TeSrHfO$_{x}$ glass (Te:Sr:Hf = 43:32:25)
functional: ML-r2SCAN meta-GGA
remark: a learned potential made the glass
low-frequency dielectric constant: 14.5

a-SiO$_{2}$/a-HfO$_{2}$ heterostructure with a ternary oxide interlayer of 50 cation% Ba and 50 cation% Ra at a cation sheet density of 3.6×10¹⁴ cm⁻²
functional: ML-r2SCAN meta-GGA
remark: a learned potential made the glass; this method failed a lab check; the HfO2 is largely crystalline
change in threshold voltage: -1.271 V

Hg$_{0.5625}$Cd$_{0.4375}$S$_{0.75}$Se$_{0.25}$/InAs$_{1-x}$P$_{x}$ (x = 0.5) interface on a (001) GaSb substrate
functional: ML-HSE06 with spin–orbit coupling
remark: this method failed a lab check
VBM of Hg$_{0.5625}$Cd$_{0.4375}$S$_{0.75}$Se$_{0.25}$ relative to InAs$_{0.5}$P$_{0.5}$: -0.43 eV

Na impurity in Au at T = 600 K
functional: ML-r2SCAN meta-GGA
ΔG$_{seg}$ at grain boundaries: -0.24 eV

monoclinic LiNiGa$_{2}$ (C2/m)
functional: ML-r2SCAN meta-GGA
estimated band-gap energy: 0.00 eV

Cs2InBr5 (F222)
functional: ML-r2SCAN+rVV10
hole effective mass m$_{p}$*: 3.9 m₀

monoclinic La$_{2}$AsN (P2/c)
functional: ML-r2SCAN meta-GGA
CBM effective mass: 0.44 m₀

Mn2SnBr3Cl3 (P-1), (01-1) surface
functional: ML-r2SCAN+U+rVV10
surface formation energy: 0.23 J/m^2

rhombohedral Zn$_{2}$Ni$_{3}$N (R$\bar{3}$m), (0001) facet
functional: an ML model of the study of adsorption in HSE06+D4 (starting from r2SCAN's structures)
fluorine adsorption energy E$_{ads}$ at the HSE06-D4 level: -0.61 eV

bilayer SnPS$_{3}$
functional: ML-r2SCAN+rVV10
remark: this method failed a lab check
interlayer separation energy: 0.241 J/m^2

monoclinic RuOF$_{2}$ (P2$_{1}$/c)
functional: ML-HSE06 hybrid DFT
estimated band-gap energy: 2.04 eV

PtTe$_{2}$ monolayer/TaS$_{2}$
functional: ML-r2SCAN+rVV10 with HSE06 band edges
remark: this method failed a lab check
n-type Schottky barrier: 1.05 eV